Estimates from a network trained on simulations.

[ML-r2SCAN+rVV10] SrDyCuSe3 (C2/m, no. 12), (001)-oriented surface (remark: 4f levels left out): ionisation energy = 4.95 eV
[ML-r2SCAN meta-GGA] YBi3Te6 (P-42c, no. 112), (110)-oriented surface: ionisation energy = 5.15 eV
[ML-r2SCAN meta-GGA] BaSc2(SO3)4 (P-1, no. 2), (10-1)-oriented surface: ionisation energy = 6.45 eV
[ML-r2SCAN meta-GGA] PtAuSbO6 (P-31c), (10-11) surface: ionisation energy = 6.74 eV
[ML-r2SCAN meta-GGA] zinc silicon nitride (P4_12_12, no. 92), (100)-oriented surface: ionisation energy = 5.56 eV
[ML-r2SCAN meta-GGA] Ag2ZnGeSe2S2 (Pmn2_1, no. 31), (010)-oriented surface: ionisation energy = 5.44 eV
[ML-r2SCAN meta-GGA] BaTeF (P2_1/c, no. 14), (100)-oriented surface: ionisation energy = 4.31 eV
[ML-r2SCAN meta-GGA] InCrNbO7 (P-1, no. 2), (011)-oriented surface: ionisation energy = 8.19 eV
[ML-r2SCAN meta-GGA] Zn2Sn(AsO4)2 (R-3m, no. 166), (10-11)-oriented surface: ionisation energy = 6.41 eV
[ML-r2SCAN meta-GGA] Ac2ScGaO6 (R-3, no. 148), (0001)-oriented surface: ionisation energy = 5.10 eV
[ML-r2SCAN meta-GGA] Mg2PbSn2O7 (P-42_1m, no. 113), (100)-oriented surface: ionisation energy = 6.15 eV
[ML-r2SCAN+rVV10] Sr2Zn2AsP2 (C2/m, no. 12), (201)-oriented surface: ionisation energy = 3.20 eV
[ML-r2SCAN+rVV10] ScTaO4 (I41/a), (101) surface: ionisation energy = 6.68 eV
[ML-r2SCAN meta-GGA] CdSbO2Cl (P2_1/m, no. 11), (001)-oriented surface: ionisation energy = 6.66 eV
[ML-r2SCAN+rVV10] Li4MgN2 (C2/m, no. 12), (11-2)-oriented surface: ionisation energy = 2.96 eV
[ML-r2SCAN meta-GGA] K6BaSe4 (P6_3mc, no. 186), (10-10)-oriented surface: ionisation energy = 3.01 eV
[ML-r2SCAN meta-GGA] copper metasilicate (R3c, no. 161), (11-20)-oriented surface: ionisation energy = 7.00 eV
[ML-r2SCAN+D4] Li2Al3AsS4 (I-4m2), (102) surface: ionisation energy = 5.81 eV
[ML-r2SCAN meta-GGA] Na6GaFeO6 (P1), (010) surface: ionisation energy = 3.14 eV
[ML-r2SCAN meta-GGA] Ca2La2P3N8F (Fd-3m, no. 227), (111)-oriented surface: ionisation energy = 3.86 eV
[ML-r2SCAN+rVV10] potassium telluride (Fm-3m, no. 225), (100)-oriented surface: ionisation energy = 3.68 eV
[ML-r2SCAN meta-GGA] SrIn2Rh2O7 (P1, no. 1), (100)-oriented surface: ionisation energy = 3.89 eV
[ML-r2SCAN meta-GGA] Sr2As7Br (P2_13, no. 198), (110)-oriented surface: ionisation energy = 4.76 eV
[ML-r2SCAN+rVV10] LiNiAsS3 (P2_12_12_1, no. 19), (001)-oriented surface: ionisation energy = 5.45 eV